# Properties predicted by machine learning for possibly hypothetical materials

We ran an ML model of a learned potential on amorphous Se61Sr39 oxynitride with 33% N and found that its density is 4.09 g cm⁻³.
We ran an ML model of a learned potential on a-SiO2-Y2O3-La2O3 (15.6 mol% Y2O3 and 9.4 mol% La2O3, balance SiO2) and found that its density is 3.69 g cm⁻³.
We ran an ML model of a learned potential on amorphous Ru63Si37 oxynitride with 29% N and found that its density is 4.15 g cm⁻³.
We ran an ML model of a learned potential on a-Sb75Ga15Te10 and found that its density is 5.76 g cm⁻³.
When a-Se52Si29Ga19 is calculated with an ML model of a learned potential, the density is 3.82 g cm⁻³.
We ran an ML model of a learned potential on a-Si0.92Mg0.08OxNy (N/(N+O) = 0.2) and found that its density is 2.46 g cm⁻³.
When amorphous Sr55Si24Ta15Ti6 oxide is calculated with an ML model of a learned potential, the density is 4.60 g cm⁻³.
We ran an ML model of a learned potential on a-SiO2-Al2O3-SrO (22 mol% Al2O3 and 12.2 mol% SrO, balance SiO2) and found that its density is 2.63 g cm⁻³.